Mg2Re5InCu2 (P4/mbm) | ML-DFT (r2SCAN) | imaginary part of the interband dielectric function at 5 eV: 10
Nb4FeGe4 (I4/m) | ML-DFT (r2SCAN) | imaginary part of the interband dielectric function at 5 eV: 13
ordered Zr0.5Ti0.5Mn2Ge6Pd2 (No. 6) | ML-DFT (r2SCAN) | imaginary part of the interband dielectric function at 5 eV: 11
Y3RhIr2 (No. 123) | ML-DFT (r2SCAN) | imaginary part of the interband dielectric function at 5 eV: 11
SrPd4Te2 (No. 136) | ML-DFT (r2SCAN) | imaginary part of the interband dielectric function at 5 eV: 5.5
BaPt4Ga6 (No. 123) | ML-DFT (r2SCAN) | imaginary part of the interband dielectric function at 5 eV: 6.5
Ti2PdAl (No. 123) | ML-DFT (r2SCAN) | imaginary part of the interband dielectric function at 5 eV: 9
SrPtCuGa2 (No. 188) | ML-DFT (r2SCAN) | imaginary part of the interband dielectric function at 5 eV: 5.4
Mg6PdAu (No. 123) | ML-DFT (r2SCAN) | imaginary part of the interband dielectric function at 5 eV: 2.3
Ti2V3Zn (No. 140) | ML-DFT (r2SCAN) | imaginary part of the interband dielectric function at 5 eV: 7.0
Mg3U2Nb6Ge6 (No. 107) | ML-DFT (r2SCAN) | imaginary part of the interband dielectric function at 5 eV: 11
Ca2CuAuPt4 (No. 38) | ML-DFT (r2SCAN) | imaginary part of the interband dielectric function at 5 eV: 5.8